Estimates for ideal, clean interfaces

Within ML-predicted r2SCAN+rVV10, a BaF2(110) (Fm-3m)/SiC(110) (F-43m) stack is found to have an ideal work of separation of 1.32 J/m2.